Compound; Method; Remark; n-type SBH [eV]
Nb6C5 on InP(001); ML-r2SCAN with HSE06 band edges; this method failed a lab check; 0.24
Y2In/GaAs(001); ML-r2SCAN with HSE06 band edges; this method failed a lab check; 0.23
Pt3Zn/AlN(0001); ML-r2SCAN with HSE06 band edges; this method failed a lab check; 3.31
Sc3In/ZnO(0001); ML-r2SCAN with HSE06 band edges; this method failed a lab check; -0.18
Mg2La on 3C-SiC(110); ML-r2SCAN with HSE06 band edges; this method failed a lab check; 0.61
TaC on SiGe(001); ML-r2SCAN with HSE06 band edges; this method failed a lab check; 0.66
CaAg/Ge(110); ML-r2SCAN with HSE06 band edges; this method failed a lab check; 0.56
ReO3/diamond(110); ML-r2SCAN with HSE06 band edges; this method failed a lab check; 3.63
MoPt2Si3/O-terminated diamond(111); ML-r2SCAN with HSE06 band edges; this method failed a lab check; 2.70
La on c-BN(001); ML-r2SCAN with HSE06 band edges; this method failed a lab check; 3.59
Ti5Sn3 on BP(001); ML-r2SCAN with HSE06 band edges; this method failed a lab check; 0.94
Y2In/Si(111); ML-r2SCAN with HSE06 band edges; this method failed a lab check; 0.27
Sb/ZnO(10-10); ML-r2SCAN with HSE06 band edges; this method failed a lab check; 0.10
LaZn5 on GaN(000-1); ML-r2SCAN with HSE06 band edges; this method failed a lab check; 1.13
TiPt8/diamond(001); ML-r2SCAN with HSE06 band edges; this method failed a lab check; 4.42
Ti5Ge3/4H-SiC(000-1); ML-r2SCAN with HSE06 band edges; this method failed a lab check; 1.28